Surrogate-model predictions

Calculations on the C-on-O substitution next to W occupying one Hf site in monoclinic HfO2 with surrogate HSE06 yield an association energy for C_O(+3) + W_Hf(+1) → C_O–W_Hf(+4) of 0.51 eV.